Estimated by a model fitted to DFT

Formula  Functional  Remark  Work of separation [J/m²]
Ta₃AlC₂(0001) on zirconium(0001)  estimated r²SCAN+rVV10  -  4.49
Nb(110) on OsB2(210) (ruthenium diboride structure)  estimated r²SCAN+rVV10  this method has passed no lab check, and failed one on pairs that react  4.56
Nb₅Se₄(110) on cadmium cyanamide (011̄2)  estimated r²SCAN+rVV10  this method failed a lab check: work of separation  0.92
P4/mmm Ba2Nb5O9(001) on I-4 ZnIn2Te4(100)  estimated r²SCAN+rVV10  this method failed a lab check: work of separation  0.93
P6/mmm LaGa2(0001) on I4/mmm Ba4As2O(001)  estimated r²SCAN+rVV10  this method failed a lab check: work of separation  1.06
tantalum carbide (100) on tetragonal germanium dioxide (100)  estimated r²SCAN+rVV10  this method failed a lab check: work of separation  1.66
ScNiSb(110) on thorium oxytelluride (001)  estimated r²SCAN+rVV10  -  0.92
LiGa(111) on Ba₃P₂O₈(0001)  estimated r²SCAN+rVV10  this method failed a lab check: work of separation  0.62
niobium diselenide (0001) on KNdS₂(0001)  estimated r²SCAN+rVV10  this method failed a lab check: work of separation  0.36
P63/mmc Pt2B(0001) on P4/mmm TaRu(110)  estimated r²SCAN+rVV10  -  4.65
Cmcm ZrSi2(001) on Pm-3n Nb3Te(100)  estimated r²SCAN+rVV10  -  3.38
P63/mmc Mo2GaC(10-12) on P-3m1 TiS2(0001)  estimated r²SCAN+rVV10  this method failed a lab check: work of separation  1.57
CsS(011) on bismuth tantalate (010)  estimated r²SCAN+rVV10  -  0.69
MgCu₂(100) on ScAlN₂(010) [wurtzite (10-10)]  estimated r²SCAN+rVV10  this method failed a lab check: work of separation  2.24
Cr₃C(001) on praseodymium oxyselenide (011̄1)  estimated r²SCAN+rVV10  this method failed a lab check: work of separation  2.28
V₃Sn(100) on lanthanum monotelluride (100)  estimated r²SCAN+rVV10  -  1.49